Values estimated by a neural network (not first-principles results).

When GdY3ZrBe3Nb4 in P4/nmm, #129 is calculated with ML-r2SCAN, the permittivity at 633 nm (ε1) is -2.8.
When the aluminum gallium silver antimonide Al18Ga10Ag5Sb3 in C2/m, #12 is calculated with ML-r2SCAN, the permittivity at 633 nm (ε1) is -25.7.
We ran ML-r2SCAN on the magnesium nickel carbide Mg2NiC in Cmcm, #63 and found that its permittivity at 633 nm (ε1) is 2.2.
When Mg4ZnCu4GePt in Pm, #6 is calculated with ML-r2SCAN, the permittivity at 633 nm (ε1) is -12.4.
We ran ML-r2SCAN on intermetallic Mg12InGa6 in R-3, #148 and found that its permittivity at 633 nm (ε1) is -35.0.
We ran ML-r2SCAN on Ti6Mn5Rh in Immm and found that its permittivity at 633 nm (ε1) is 5.8.
We ran ML-r2SCAN+rVV10 on Sc6Sb3As2Te in C2/m, #12 and found that its permittivity at 633 nm (ε1) is 8.4.
We ran ML-r2SCAN on the hafnium silver silicide HfAg6Si2 in P4/mmm, #123 and found that its permittivity at 633 nm (ε1) is -7.0.